These calculated values have been blurred a little, so none is exact.

[approximate r²SCAN+rVV10 with HSE06 band edges] The valence offset (film less substrate) for PrN(100)/BiOF(001) (remark: 4f levels left out) is 3.11 eV.
Approximate HSE06 + spin-orbit coupling hole barrier from the first layer into the second for the AlP/AlGaP (Al fraction 0.75) heterojunction, (001) orientation, at the in-plane lattice constant of Al0.75Ga0.25P: -0.11 eV.
For a S–Si defect pair (SC–SiC) in 4H-silicon carbide, we find the approximate hybrid DFT (HSE06) binding energy (positive if they attract) (S_C(+1) + Si_C(0) → S_C–Si_C(+1)) to be about -0.19 eV.
If you need the metastable transition level below conduction band (-4/-5) for a Mg–W defect pair (MgHf–WHf) in ordered Hf0.5Zr0.5O2 (Pc, No. 7, compositionally ordered alloy) (remark: some electrons of Mg_Hf–W_Hf(-5) may be the host's own; Mg_Hf–W_Hf(-5) may not be converged), approximate hybrid DFT (HSE06) gives about 0.17 eV.
Question: For a (20-23) grain boundary in ruthenium with carbon occupying interstitial position 1, what is the segregation energy per defect in approximate r²SCAN (Ansatz, relaxing)? Answer: about -1.45 eV.
According to approximate r²SCAN+rVV10 with HSE06 band edges, the valence offset (film less substrate) for I4mm Pb2ZrTiO6(100) [perovskite (110)] on Fddd Ag2SO4(011) equals about 0.7 eV.
In the approximate DFT (r2SCAN) description of He hopping between interstitial positions in ordered ferroelectric Hf0.5Zr0.5O2 (q=0), the migration barrier (within the (0 1 0) plane) is about 1.63 eV.
Approximate DFT (r2SCAN) predicts the upper bound on the migration barrier (in all three dimensions) for N migration by the interstitial mechanism in ZrO2 (P21/c, monoclinic, charge -3) (remark: The r2SCAN search in 96 sites also met a path whose top is at only about 1.2 eV) to be about 2.9 eV.
Within the approximate hybrid DFT (HSE06) approximation, the migration barrier (in all three dimensions) for Sb migration by the interstitial mechanism in Cu2O (Pn-3m, cuprite, charge +1) (remark: The lowest form's or the saddle's largest moves, in the smaller cell and then in HSE06, add up to over 0.8 Å, so HSE06's value is less sure; In HSE06, in the smaller cell, the end of a hop relaxed to below the form that HSE06's barrier counts from, so that barrier may be too low by about 0.2 eV) takes the value 0.3 eV.
For the Ti3AlC2/CdSe(0001) interface (remark: this method failed its lab check), approximate r²SCAN with HSE06 band edges gives the hole barrier as about 1.72 eV.
For a system consisting of a Ga–Ga defect pair (GaIn–GaIn) in bixbyite indium(III) oxide (Ia-3, No. 206), the approximate hybrid DFT (HSE06) binding energy (positive if they attract) (between neutral defects) is about -0.47 eV.
Property: segregation energy per defect; system: a Σ9(221) grain boundary in Co with S at interstitial site 1; approximate DFT (r2SCAN) value: -1.14 eV.
[approximate HSE06 + spin-orbit coupling] The shift of the electron barrier for the C dopant occupying the Ge position surrounded by 6 Ti and 2 Si within amorphous Ti0.50(Si,Ge)0.50 in contact with Si0.5Ge0.5 (site 11 of sample 10) is 0.1 eV.
For reference, the approximate r²SCAN+rVV10 with HSE06 band edges valence offset (film less substrate) for cubic GaN(110)/ZnAs2(010) is -2.16 eV.
